Rough figures, taken from calculations and perturbed at random.

The approximate HSE06 result for the complex binding energy (neutral defects, positive = bound) of a complex of a B-on-Ga substitution and a B-on-Ga substitution (B_Ga–B_Ga) in GaN (gallium(III) nitride) is about -0.14 eV.
For the lowest energy found at a separation of 3.22 Å relative to the nearest-neighbor pair (charge state +2) for F on O's site next to Ti on Al's site in alpha-Al2O3 (R-3c), the approximate r2SCAN value is about -0.1 eV.
Going by approximate r2SCAN, the minimum segregation energy for the H impurity in Ta at T = 500 K should be about -0.18 eV.
According to approximate r2SCAN, the energy change on moving the impurity from bulk silicon to the interface for Cu (interstitial) at the boundary between the Si0.5Ge0.5 layer and the underlying Si(110) (1.19×10¹⁴ atoms/cm²) (remark: the alloy is an ordered stand-in) equals about 0.03 eV.
Going by approximate r2SCAN, the energy change on moving the impurity from bulk silicon to the interface for the Si0.5Ge0.5/Si(001) heterojunction with Pb on an interfacial Ge or Si site (1.69×10¹⁴ atoms/cm²) (remark: the alloy is an ordered stand-in) should be about -0.04 eV.
In approximate HSE06, the complex binding energy (EF at midgap, positive = bound) associated with F on O's site next to In on Ga's site in beta-Ga2O3 (C2/m) is 0.3 eV.
If approximate r2SCAN is used for the Al impurity in Pt at T = 750 K, the resulting free energy change per solute atom on segregation from the bulk to grain boundaries is about 0.1 eV.
